# Properties predicted by machine learning (not calculations)

formula  symmetry  functional  remark  result
a-Ba<sub>0.57</sub>Si<sub>0.43</sub>O<sub>0.69</sub>N<sub>0.5</sub>  -  ML-r2SCAN+rVV10  a learned potential made the glass  average bond length 2.48 angstrom
rhombohedral AcH<sub>3</sub>F<sub>6</sub>  R3m, No. 160  ML-r2SCAN shifted to the HSE06 gap  -  refractive index n in the crystallographic c direction at λ = 589 nm 1.4